Learned estimates of DFT results for known or invented materials (not simulated directly).

Calculations on Ir2ZrAlCa [I-4m2] with ML-r²SCAN yield an ε″ (interband, 0.75 eV) of 31.